| formula | space group | case | method | remark | result |
|---|---|---|---|---|---|
| Mg$_2$(CH$_2$O$_2$N)(AlO$_3$) | C2 | (100) surface | ML-r2SCAN+rVV10 | - | ionization energy 6.20 eV |
| a-HfSiO$_4$ covered by crystalline MoTi, interfacial oxygen 7 nm⁻² | - | - | ML-r²SCAN | a learned potential made the glass | unrelaxed work of separation 1.96 J/m² |
| V$_{15}$Ge$_4$ | I$\bar{4}$3d | (411) surface | ML-r²SCAN | - | adsorption energy of H2O by r2SCAN -1.13 eV |
| InZn$_3$Ba$_4$ | Pmm2 | (001) surface | ML-r²SCAN | - | work function 2.11 eV |
| BaNiIrAg2 | I-4m2 | - | ML-r²SCAN | - | plasma frequency 3.06 eV |
| amorphous Zr-La-Mg-O (cation ratio Zr:La:Mg = 46:35:19) | - | - | ML-r2SCAN with HSE06's shift | a learned potential made the glass; this method failed a lab check | predicted Tauc gap 5.27 eV |
| PdRb$_2$CsF$_5$ | P4/mbm | - | ML-r²SCAN | without LO-TO splitting | top optical phonon 539 cm-1 |
| Al$_2$MgC$_2$ | P$\bar{3}$m1 | $\mathrm{Pd_{Mg}}$ | ML-r2SCAN with HSE06 band edges | further charges may be stable | transition level above valence band (0/-1) 1.06 eV |
| amorphous Al-Si-P-Mg-O (cation ratio Al:Si:P:Mg = 48:43:6:3) | - | - | ML-r2SCAN+rVV10 | a learned potential made the glass | formation energy -3.02 eV/atom |
| Ir$_3$BiNi$_9$Re$_3$O$_{24}$ | P3m1 | - | ML-r²SCAN | - | predicted band gap 0.00 eV |
| 3C-silver | - | dilute-limit Cu incorporation | ML-r²SCAN | - | heat of solution from its element 0.42 eV |
| MnMg$_5$S$_6$ | C2/m | (001) surface | ML-r²SCAN | - | surface energy 0.65 J/m2 |